Calculated results with some random noise added

We ran approximate HSE06 on the nearest-neighbour configuration of a vacancy on the O sublattice and Y on the Hf sublattice in polar orthorhombic HfO2 and found that its binding energy associated with Y_Hf(0) + v_O(+2) → Y_Hf–v_O(+2) is 0.39 eV.